1. CaInSiN3 (space group P2_1): ML-r2SCAN meta-GGA total (electronic + ionic) dielectric constant 12.2
2. amorphous Sn38Zn25In19Hf18 oxide: ML-r2SCAN+rVV10 (remark: a learned potential made the glass) dens. 7.06 g/cm3
3. Ra4Sc2Sb2TeSe3(1-10) slab (space group P1): ML-r2SCAN+rVV10 γ_surf 0.54 J m⁻²
4. Co(0001) coating on MgO(110): ML-r2SCAN+rVV10 with HSE06 band edges n-type SBH 3.01 eV
5. ZrCu5 on top of SiGe(001): ML-r2SCAN meta-GGA interface energy 0.38 J m⁻²
6. PbTiO3(100) (Pm-3m)/NiF2(100) (P4_2/mnm) stack, lattice match 3: ML-r2SCAN+rVV10 with HSE06 band edges VBM of the film relative to the substrate 1.63 eV
7. amorphous Al52Y25Hf23 oxide: ML-r2SCAN with HSE06's shift (remark: a learned potential made the glass; this method failed a lab check) predicted Tauc band gap 5.81 eV
8. largely disordered AlMg/amorphous Al2O3 interface: ML-r2SCAN meta-GGA (remark: a learned potential made the glass) unrelaxed W_sep 1.97 J m⁻²